ML estimates for known or invented materials (not simulated directly).

Compound, Space group, System, Functional, Remark, Result
Lu3BiO3, C2/m, -, ML-r2SCAN meta-GGA, -, G 48 GPa
NpCl4F, I4/m, -, ML-PBEsol+U, -, high-frequency dielectric constant 3.7
In (101) [I4/mmm] on a Mg2NF (101) [I41/amd] substrate, -, -, ML-r2SCAN+rVV10 with HSE06 band edges, this method failed a lab check, Schottky barrier Φn 1.6 eV
amorphous Fe oxynitride with 16% N, -, -, ML-r2SCAN+rVV10, a learned potential made the glass, density (d) 5.3 g/cc
AgRuO(PO4), C2/c, -, ML-r2SCAN+rVV10, -, predicted energy band gap 0.5 eV
amorphous Ta2O5/La2O3-doped SiO2 (19 mol% Ta2O5 and 3.7 mol% La2O3), -, -, ML-r2SCAN meta-GGA, a learned potential made the glass, formation energy E_f -3.0 eV per atom
TiNbO3, R3c, -, ML-r2SCAN+U, -, G 75 GPa
InP2O6, P-1, -, ML-r2SCAN+U and HSE06, -, ε(0) 7
amorphous Si47Al31B12Ba10 oxide, -, -, ML-r2SCAN+rVV10, a learned potential made the glass, ΔEf -3.0 eV per atom
Mo with Ba in solid solution (450 K), -, -, ML-r2SCAN meta-GGA, -, free energy change per solute atom on segregation from the bulk to grain boundaries -2.6 eV
C7H6CuN5, P21, -, ML-r2SCAN+rVV10, -, hole effective mass mp* 9 m_0
amorphous Ge38S32Se18As12, -, -, ML-r2SCAN meta-GGA, a learned potential made the glass, DC dielectric constant 13
(113) Ti2IrGa3 surface, P4/mmm, -, ML-r2SCAN meta-GGA, -, WF 4.3 eV
P63/mmc WS2(0001) on P63/mmc InSe(0001), -, -, ML-r2SCAN+rVV10, this method failed a lab check, work of interfacial separation 0.3 J m⁻²
Rb2LiAg3F12, R-3, -, ML-r2SCAN meta-GGA, -, ΔEf -1.9 eV per atom
Ba3AsP, P21/c, -, ML-r2SCAN+rVV10, without LO-TO splitting, highest Γ-point phonon frequency 227 1/cm
ScZn deposited on β-Ga2O3 (100), -, -, ML-r2SCAN with HSE06 band edges, this method failed a lab check, Schottky barrier Φn 0.0 eV
(0001) Pd2PtCu3 surface, R-3m, -, ML-r2SCAN meta-GGA, -, WF 5.1 eV
Be2GeSe3S, P21/m, -, ML-r2SCAN+rVV10, -, G 30 GPa
AcNb2VCr2O12, P1, -, ML-r2SCAN meta-GGA, -, high-frequency dielectric constant 5.6
TiFeCoMg, F-43m, -, ML-HSE06 hybrid DFT, -, predicted energy band gap 0.0 eV
RbTiVS4, Cm, "(010) surface, from the bulk band edges", ML-HSE06 hybrid DFT, -, VBM depth below vacuum 5.4 eV
CaPdSi3, I4mm, "neutral palladium vacancy, palladium-rich environment", ML-r2SCAN meta-GGA, -, formation enthalpy 2.6 eV
Ba4SnS5, Cm, -, ML-r2SCAN+rVV10, -, predicted energy band gap 1.7 eV